{"formula": "film of Co(0001) on Si-terminated FeSi-type CoSi(111)", "xc": "ML-r2SCAN+rVV10", "remark": "this method failed a lab check", "work of interfacial separation per unit area [J/m2]": 3.82}
{"formula": "film of Sr(111) on FeB-type HfSi(111)", "xc": "ML-r2SCAN+rVV10", "remark": "this method failed a lab check", "work of interfacial separation per unit area [J/m2]": 1.68}
{"formula": "film of Li(110) on SiO2(0001) (quartz type)", "xc": "ML-r2SCAN+rVV10", "remark": "this method failed a lab check", "work of interfacial separation per unit area [J/m2]": 0.19}
{"formula": "film of Pt(111) on ζ-Fe2N-type Mo2C(110)", "xc": "ML-r2SCAN+rVV10", "remark": "this method failed a lab check", "work of interfacial separation per unit area [J/m2]": 4.53}
{"formula": "film of Al(111) on monoclinic tungsten trioxide-type WO3(001)", "xc": "ML-r2SCAN+rVV10", "remark": "this method failed a lab check", "work of interfacial separation per unit area [J/m2]": 1.32}
{"formula": "film of Os(0001) on molybdenum disilicide-type WSi2(101)", "xc": "ML-r2SCAN+rVV10", "remark": "this method failed a lab check", "work of interfacial separation per unit area [J/m2]": 4.59}
{"formula": "film of W(110) on scheelite-type BaWO4(001)", "xc": "ML-r2SCAN+rVV10", "remark": "this method failed a lab check", "work of interfacial separation per unit area [J/m2]": 1.29}
{"formula": "film of Cu3Au(111) on HfO2(111) (baddeleyite type)", "xc": "ML-r2SCAN+rVV10", "remark": "this method failed a lab check", "work of interfacial separation per unit area [J/m2]": 0.90}
{"formula": "film of Ru(0001) on Ti-terminated 211 MAX-type Ti2SnC(0001)", "xc": "ML-r2SCAN+rVV10", "remark": "this method failed a lab check", "work of interfacial separation per unit area [J/m2]": 5.67}
{"formula": "film of V(110) on fluorite-type PbF2(110)", "xc": "ML-r2SCAN+rVV10", "remark": "this method failed a lab check", "work of interfacial separation per unit area [J/m2]": 2.11}
{"formula": "film of NiAl(110) on B-terminated aluminium diboride-type HfB2(0001)", "xc": "ML-r2SCAN+rVV10", "remark": "this method failed a lab check", "work of interfacial separation per unit area [J/m2]": 4.06}
{"formula": "film of Sb(0001) on TiSi-terminated Mn5Si3-type Ti5Si3(0001)", "xc": "ML-r2SCAN+rVV10", "remark": "this method failed a lab check", "work of interfacial separation per unit area [J/m2]": 1.43}
{"formula": "film of Ca(111) on ruthenium diboride-type RuB2(110)", "xc": "ML-r2SCAN+rVV10", "remark": "this method failed a lab check", "work of interfacial separation per unit area [J/m2]": 2.86}
{"formula": "film of Re(0001) on Pb-terminated tetragonal perovskite-type PbTiO3(100)", "xc": "ML-r2SCAN+rVV10", "remark": "this method failed a lab check", "work of interfacial separation per unit area [J/m2]": 1.08}
{"formula": "film of Pt(001) on thortveitite-type Y2Si2O7(110)", "xc": "ML-r2SCAN+rVV10", "remark": "this method failed a lab check", "work of interfacial separation per unit area [J/m2]": 1.20}
{"formula": "film of AgMg(110) on Sr-terminated orthorhombic perovskite-type SrSnO3(010)", "xc": "ML-r2SCAN+rVV10", "remark": "this method failed a lab check", "work of interfacial separation per unit area [J/m2]": 0.84}
{"formula": "Ru(0001) on KBr(110) (rock salt structure)", "xc": "ML-r2SCAN+rVV10", "remark": "this method failed a lab check", "work of interfacial separation per unit area [J/m2]": 0.58}
{"formula": "film of Au(001) on rutile-type ZnF2(110)", "xc": "ML-r2SCAN+rVV10", "remark": "this method failed a lab check", "work of interfacial separation per unit area [J/m2]": 0.57}
{"formula": "Au(001) on Zr-ended CaZrO3(010) (orthorhombic perovskite structure)", "xc": "ML-r2SCAN+rVV10", "remark": "this method failed a lab check", "work of interfacial separation per unit area [J/m2]": 1.05}
{"formula": "film of CuZn(110) on rutile-type OsO2(110)", "xc": "ML-r2SCAN+rVV10", "remark": "this method failed a lab check", "work of interfacial separation per unit area [J/m2]": 2.02}
{"formula": "film of Cd(0001) on Zr-terminated orthorhombic perovskite-type SrZrO3(101)", "xc": "ML-r2SCAN+rVV10", "remark": "this method failed a lab check", "work of interfacial separation per unit area [J/m2]": 0.69}
{"formula": "film of Ni(001) on CuAl2-type Ta2Si(101)", "xc": "ML-r2SCAN+rVV10", "remark": "this method failed a lab check", "work of interfacial separation per unit area [J/m2]": 4.92}
{"formula": "film of Re(0001) on rhenium diboride-type ReB2(10−10)", "xc": "ML-r2SCAN+rVV10", "remark": "this method failed a lab check", "work of interfacial separation per unit area [J/m2]": 5.39}
{"formula": "CuAu(101) on TiB(210) (FeB structure)", "xc": "ML-r2SCAN+rVV10", "remark": "this method failed a lab check", "work of interfacial separation per unit area [J/m2]": 3.23}
{"formula": "film of Sb(0001) on Al-terminated 211 MAX-type Ti2AlC(0001)", "xc": "ML-r2SCAN+rVV10", "remark": "this method failed a lab check", "work of interfacial separation per unit area [J/m2]": 0.81}
{"formula": "Li(110) on Nb-ended Nb2AlC(0001) (211 MAX structure)", "xc": "ML-r2SCAN+rVV10", "remark": "this method failed a lab check", "work of interfacial separation per unit area [J/m2]": 2.24}
{"formula": "film of Cu(001) on lithium metasilicate-type Li2SiO3(100)", "xc": "ML-r2SCAN+rVV10", "remark": "this method failed a lab check", "work of interfacial separation per unit area [J/m2]": 0.54}
{"formula": "film of CuAu(101) on Al-terminated aluminium diboride-type AlB2(10−14)", "xc": "ML-r2SCAN+rVV10", "remark": "this method failed a lab check", "work of interfacial separation per unit area [J/m2]": 2.48}
{"formula": "film of Ba(110) on X1 oxyorthosilicate-type La2SiO5(−101)", "xc": "ML-r2SCAN+rVV10", "remark": "this method failed a lab check", "work of interfacial separation per unit area [J/m2]": 0.82}
{"formula": "film of TiAl(101) on V-terminated A15-type V3Si(001)", "xc": "ML-r2SCAN+rVV10", "remark": "this method failed a lab check", "work of interfacial separation per unit area [J/m2]": 3.84}
{"formula": "TiAl(101) on NbO(110) (niobium monoxide structure)", "xc": "ML-r2SCAN+rVV10", "remark": "this method failed a lab check", "work of interfacial separation per unit area [J/m2]": 3.28}
{"formula": "film of Nb(110) on thortveitite-type Y2Si2O7(110)", "xc": "ML-r2SCAN+rVV10", "remark": "this method failed a lab check", "work of interfacial separation per unit area [J/m2]": 1.40}